# Output of a DFT surrogate for known or invented materials (not first-principles results)

With ML-BEEF-vdW, on RPBE's structures, we obtain for a (110) slab of Te2W2Y5 [Cmce] a BEEF-vdW-computed energy of adsorption for OH of -2.28 eV.